Surrogate-model predictions

crystal	functional	remark	ideal work of separation [J/m2]
Ta (110) in contact with Si$_{3}$N$_{4}$ (0001) (α-silicon nitride structure)	ML-estimated r2SCAN+rVV10	this method failed its lab check	3.18
orthorhombic Y$_{4}$C$_{5}$ (110)/cubic CoSi$_{2}$ (111) interface	ML-estimated r2SCAN+rVV10	-	2.61
trirutile ZnSb$_{2}$O$_{6}$ (101)/rhombohedral NaTlO$_{2}$ (10$\bar{1}$4) interface	ML-estimated r2SCAN+rVV10	-	0.74
Mo (110) in contact with N-terminated Ti$_{3}$AlN (111) (antiperovskite type)	ML-estimated r2SCAN+rVV10	this method has passed no lab check, and failed one on pairs that react	4.55
hexagonal Dy (0001)/L10 MnPt (101) interface	ML-estimated r2SCAN+rVV10	-	3.31
Fd-3m Gd2Sn2O7(110) on F-43m AlP(110)	ML-estimated r2SCAN+rVV10	-	1.3
fcc Rh (111)/cubic CdTe (111)B interface	ML-estimated r2SCAN+rVV10	this method failed a lab check: work of separation	2.11
orthorhombic Cu$_{3}$Ge (100)/orthorhombic Na$_{2}$PtO$_{2}$ (001) interface	ML-estimated r2SCAN+rVV10	this method failed a lab check: work of separation	0.67